Estimates, from a fitted model

Columns: ML-estimated fundamental band gap [eV]; ML-estimated Young's modulus [GPa]; ML-estimated bulk modulus B [gigapascals]
PrB₃I₁₂: 2.89 13 10.6
Fm3̄m Ba₀.₂₅Sr₀.₇₅S: 3.99 78 52
Cd₀.₃Ni₀.₇PbO₃: 1.42 130 151
Cccm SrAl2S4: 4.98 62 41.3
TlGaPb₂Se₄: 1.28 36 29.7
Fe2.6Ga0.4O4: 1.78 170 189
Lu0.68Dy0.32VO4: 3.63 140 138
CuCl₁.₉₈I₀.₀₂: 2.28 21 15.5
Ba2B5FO9: 6.77 90 74
CdGe₀.₁₅Si₀.₈₅As₂: 1.38 80 73
Gd₀.₉₅La₀.₀₅N: 1.33 230 161
KHgAsSe₃: 1.87 26 19.5
Te₂Gd₂Fe₄O₁₁: 2.29 100 96
Na₂Te₀.₆Pd₀.₄I₆: 1.31 15 12.4
KNb₃(SbO₃)₄: 2.87 80 53
Ba₂Ca₂N₄O₁₀: 3.39 45 39.1
Cu1.05CdIn1.95Se4: 1.08 51 52
NaMnPS4: 2.89 36 30.7
Cs₂Sn₂Te₅: 0.95 19 12.8
Hg₄AsSe₄IBr: 2.08 30 24.9
Ba₀.₂₉Bi₁.₇₁O₃: 2.69 74 58
P42/mcm Cs1.94Rb0.06TiCu2Se4: 1.90 42 28.9
SrHg₀.₉₄Ba₀.₀₆GeSe₄: 2.35 44 35.4
Ba₄MoN₄Br₂: 2.37 47 39.3
Ba₃RhS₄Cl₀.₈F₀.₂: 1.86 55 41.1
MgSc₄ZnO₈: 5.57 210 174
Gd3BSO9: 6.20 130 123
Ni₀.₁Zn₀.₉O: 3.28 120 145
Cd0.87Mn0.13O: 2.21 120 140
Ce₀.₃Pr₀.₇N: 1.05 170 130
Mn₃MgO₇: 1.56 150 102
AlAs₀.₈₈Sb₀.₁₂: 1.88 100 72